Li3AlBi2 (Ibam) by ML-vdW-DF-cx → predicted E_gap 0.0 eV
Sc2Pt3Si5 (Ibam) by ML-r2SCAN → predicted E_gap 0.0 eV
AgIn2Bi (R3m) by ML-r2SCAN+rVV10 → predicted E_gap 0.0 eV
ZrTiZnNi (P-3m1) by ML-r2SCAN → predicted E_gap 0.0 eV
V12Pt3Sn (Pmmm) by ML-r2SCAN → predicted E_gap 0.0 eV
IrRhZnSn (F-43m) by ML-r2SCAN → predicted E_gap 0.0 eV
CaCuAu3 (I4mm) by ML-r2SCAN → predicted E_gap 0.0 eV
Ba2PAt (R-3m) by ML-r2SCAN+rVV10 → predicted E_gap 1.5 eV
Zr2TaCGe2 (I4/mmm) by ML-r2SCAN → predicted E_gap 0.0 eV
BaHf3Rh (Pm-3m) by ML-r2SCAN → predicted E_gap 0.0 eV
Rb3GeO3 (C2/m) by ML-r2SCAN → predicted E_gap 3.0 eV
Mg4CdAl2Ga4O8(PO4)4 (C2/m) by ML-r2SCAN+rVV10 → predicted E_gap 4.1 eV
Al31WO48 (R3) by ML-r2SCAN → predicted E_gap 2.1 eV
MnIr6Pt (P-6m2) by ML-r2SCAN → predicted E_gap 0.0 eV
B2AsP (P-4m2) by ML-r2SCAN → predicted E_gap 1.2 eV
Mg4Ga2In (P-1) by ML-r2SCAN → predicted E_gap 0.0 eV
ScCoIr2B2 (Cmmm) by ML-r2SCAN → predicted E_gap 0.0 eV
C20H17NO8S2 (P1) by ML-r2SCAN+rVV10 → predicted E_gap 2.9 eV
CaNiPN (P4/nmm) by ML-r2SCAN → predicted E_gap 0.0 eV
Ba3YNbZn3O10 (C2/c) by ML-r2SCANh → predicted E_gap 4.2 eV
BaCaAl4B4O14 (R-3c) by ML-r2SCAN → predicted E_gap 5.6 eV
BaZn2P2 (P-3m1) by ML-r2SCANh → predicted E_gap 1.1 eV
Ba3TiSe5 (Imm2) by ML-r2SCAN+rVV10 → predicted E_gap 1.0 eV
SrCdSiSe4 (Ama2) by ML-r2SCAN → predicted E_gap 2.6 eV